Estimated by a model fitted to DFT

Compound, Symmetry, System, Theory, Remark, Result
monoclinic HfO2, -, (V_{O} + N_{i}) complex, surrogate HSE06, shallow levels aren't counted, (5+/4+) transition level above the valence band 0.64 eV
hafnon (HfSiO4), -, (Be_{Si} + C_{Si}) complex, estimated HSE06, -, Eb (positive = bound) for (Be_{Si}–C_{Si})^4- from Be_{Si}^2- + C_{Si}^2- -0.97 eV
A-type La2O3, -, (As_{O} + C_{O}) complex, surrogate HSE06, -, Eb (positive = bound) for neutral pair from neutral constituents 2.33 eV
monoclinic ZrO2, P21/c, (Ga_{Zr} + Se_{O}) complex, surrogate HSE06, shallow levels aren't counted, (3+/1+) transition level above the valence band 1.28 eV
β-Ga2O3, C2/m, N on O's site next to interstitial N, estimated HSE06, -, Eb (positive = bound) for (N_{O}–N_{i})^0 from N_{O}^0 + N_{i}^0 1.61 eV
hexagonal GaN, -, (V_{N} + Na_{i}) complex, ML-estimated HSE06, shallow levels aren't counted, (2+/1+) double donor level below the conduction band 0.8 eV
4H-SiC, -, "vanadium hopping between interstitial positions, 3+ charge state", ML-predicted r2SCAN, -, migration barrier 2.92 eV
h-BN, P63/mmc, (N_{B} + V_{N}) complex, estimated HSE06, -, Eb (positive = bound) for (N_{B}–V_{N})^0 from N_{B}^0 + V_{N}^0 2.97 eV
anatase TiO2, -, "As hopping between interstitial positions, 3+ charge state", ML-predicted r2SCAN, -, migration barrier 1.39 eV
α-SnO, -, (Mn_{Sn} + S_{O}) complex, ML-HSE06, -, Eb (positive = bound) for (Mn_{Sn}–S_{O})^1- from Mn_{Sn}^1- + S_{O}^0 0.13 eV
β-Si3N4, P63/m, (S_{N} + V_{Si}) complex, estimated HSE06, shallow levels aren't counted, (1+/0) donor level below the conduction band 5.09 eV
wurtzite AlN, -, (Li_{Al} + W_{Al}) complex, ML-predicted HSE06, -, "Eb (positive = bound) for n-type limit, EF = Ec -0.58 eV"